| compound | symmetry | theory | minimum unscreened plasma energy over polarizations [eV] |
|---|---|---|---|
| monoclinic Cu3Fe7Si4 | C2/m, #12 | ML-r²SCAN | 3.1 |
| cubic GaZnPdCr | P-43m, #215 | ML-r²SCAN | 5.2 |
| orthorhombic Nb3SnO8 | Pmmm, #47 | ML-r²SCAN | 0.8 |
| hexagonal AuCrWC | P63mc, #186 | ML-r²SCAN | 2.2 |
| tetragonal Cu2FeV | P4/mmm, #123 | ML-r²SCAN | 3.2 |
| tetragonal Cd2Rh4Ca | I4/mmm, #139 | ML-r²SCAN | 2.9 |
| orthorhombic Au2Ca3Sb3 | Cmcm, #63 | ML-r²SCAN | 1.7 |
| SrAuGa3 | I4mm | ML-r²SCAN | 5.5 |